Neural-network predictions for possibly hypothetical materials (not simulated directly)

W3ZrO8 in P-43m by ML-r2SCAN + SOC -> hole-band spin splitting 1.75 meV
Hg5ZnGa6S15 in Ama2 by ML-r2SCAN + SOC -> hole-band spin splitting 0.24 meV
CaAgRhF₆ in P312, no. 149 by ML-r2SCAN + SOC -> hole-band spin splitting 31.89 meV
Cs₄HfS₄ in P-1, no. 2 by ML-r2SCAN + SOC -> hole-band spin splitting 0.00 meV
Si₄H₉Cl₃Sn in P2₁/m, no. 11 by ML-r2SCAN + SOC -> hole-band spin splitting 0.00 meV
thallium tetrafluoroaluminate in Pmmn, no. 59 by ML-r2SCAN + SOC -> hole-band spin splitting 0.00 meV
C₄H₁₀FNO₃ in P2₁, no. 4 by ML-r2SCAN + SOC -> hole-band spin splitting 0.04 meV
Ga₂AlSb₃ in I-4m2, no. 119 by ML-r2SCAN + SOC -> hole-band spin splitting 0.01 meV
NaMoO₃Cl in P2₁/m, no. 11 by ML-r2SCAN + SOC -> hole-band spin splitting 0.00 meV
SbMgO₂F in P2₁/m, no. 11 by ML-r2SCAN + SOC -> hole-band spin splitting 0.00 meV
RbPaV2WO11 in P1 by ML-r2SCAN + SOC -> hole-band spin splitting 4.78 meV
C₁₀H₂₆O₆P₂Pb in P-1, no. 2 by ML-r2SCAN + SOC -> hole-band spin splitting 0.00 meV